Values estimated by a neural network (not simulated directly)

Crystal, Symmetry, Theory, Result
K4MgP2, "R-3m, rhombohedral", ML-r2SCAN and r2SCAN+rVV10, high-frequency relative permittivity 4.35
Gd2Zn2O5, "I-42d, tetragonal", ML-DFT-r2SCAN, high-frequency relative permittivity 4.39
AuGa3O6, "Pmna, orthorhombic", ML-DFT-r2SCAN, high-frequency dielectric constant ε∞ (r2SCAN) 4.55
AgMg2InTe4, "I-42m, tetragonal", ML-r2SCAN and r2SCAN+rVV10, high-frequency relative permittivity 6.67
SrGaCl4, P21/c, ML-DFT-r2SCAN, high-frequency dielectric constant ε∞ (r2SCAN) 2.96
AuBe3InS5, C2221, ML-DFT-r2SCAN, high-frequency dielectric constant ε∞ (r2SCAN) 6.27
K2BaYSe3I, P21/m, ML-DFT-r2SCAN, high-frequency relative permittivity 4.24
TePb4SeO8F4, "C2/c, monoclinic", ML-DFT-HSE06, high-frequency relative permittivity 3.90
Na3Ba2SbO6, "C2/m, monoclinic", "ML-HSE06, on the structure from PBE0", ε∞ (HSE06) 3.18
Zn2(TeS3)F2, "Pnma, orthorhombic", ML-DFT-HSE06, high-frequency relative permittivity 4.64
La3GaO3N2, Pnma, ML-DFT-HSE06, high-frequency relative permittivity 5.44
BaB2C6, "Fmm2, orthorhombic", ML-DFT-r2SCAN, high-frequency relative permittivity 10.4
RbPbTiTaS6, Pm, ML-DFT-r2SCAN, high-frequency dielectric constant ε∞ (r2SCAN) 8.7
AgAuBa2O4, "P-6m2, hexagonal", ML-DFT-r2SCAN, high-frequency relative permittivity 4.33
TlTbSe2, "R-3m, rhombohedral", ML-DFT-HSE06, high-frequency relative permittivity 7.23
Li2TcI6, "P4_2/mnm, tetragonal", ML-DFT-r2SCAN, high-frequency dielectric constant ε∞ (r2SCAN) 6.13